formula	space group	theory	remark	result
crystalline Ti₃Zn gate on a-SiO₂	-	ML-r2SCAN	a learned potential made the glass; this method failed a lab check	metal gate effective work function 3.79 eV
YC₂ in contact with Si (001)	-	ML-r²SCAN with HSE06 band edges	this method failed a lab check	Schottky barrier Φn 0.29 eV
NaTmS₂ (0001) [R3̄m]/WSe₂ (0001) [P6₃/mmc] stack	-	ML-r²SCAN+rVV10	this method failed a lab check	work per unit area to separate the interface into two free surfaces 0.28 J/m²
CdSe (110) [F4̄3m]/MgSe₂ (110) [Pa3̄] heterojunction	-	ML-r²SCAN+rVV10 with HSE06 band edges	-	hole barrier from CdSe into MgSe₂ 0.02 eV
In0.9375Ga0.0625P/GaAs0.8125P0.1875 on GaAs(001)	-	ML-HSE06 + spin-orbit coupling	this method failed a lab check	electron barrier from In₀.₉₃₇₅Ga₀.₀₆₂₅P into GaAs₀.₈₁₂₅P₀.₁₈₇₅ 0.25 eV
amorphous Sb14Se66S20	-	ML-r²SCAN+rVV10	a learned potential made the glass	tensile modulus 13.5 GPa
monoclinic Se₃N₂	Cc, no. 9	ML-r²SCAN+rVV10	without LO-TO splitting	highest-frequency Γ mode without LO–TO splitting 1925 1/cm
film of TiGe₂ (111) [Fddd] on BeO (101̄0) [P6₃mc]	-	ML-r²SCAN+rVV10 with HSE06 band edges	this method failed a lab check	Schottky barrier Φn 5.14 eV